Estimated by a model fitted to DFT

[ML-predicted hybrid DFT (HSE06)] beta-Si₃N₄, Sr_Si–Feᵢ center (remark: shallow levels aren't counted): (+/0) donor level above the valence band = 1.23 eV
[estimated hybrid DFT (HSE06)] zincblende GaP (F4̄3m), La_Ga–V_P center (remark: shallow levels aren't counted): (-/2-) double acceptor level above the valence band = 2.01 eV
[ML-predicted hybrid DFT (HSE06)] α-quartz SiO₂, Te_O–Zr_Si center (remark: shallow levels aren't counted): (-/2-) double acceptor level above the valence band = 7.38 eV
[estimated hybrid DFT (HSE06)] alpha-quartz GeO2 (P3121), Be on Ge's site next to Zr on Ge's site (remark: shallow levels aren't counted): (0/-) acceptor level above the valence band = 2.6 eV